Neural-network predictions for real and hypothetical materials (not calculations)

According to ML-DFT-r2SCAN, ThTiGe2Sb2 in P4mm has a modulus of elasticity in shear of 62 GPa. At the ML-r²SCAN+rVV10 level, AlVO4 in I4cm shows a modulus of elasticity in shear of 63 GPa. According to ML-DFT-r2SCAN, Ag4AuAl3 in I4/mmm has a modulus of elasticity in shear of 28 GPa. According to ML-DFT-r2SCAN, Sr2Pt3Ga5 in Ibam has a modulus of elasticity in shear of 33 GPa.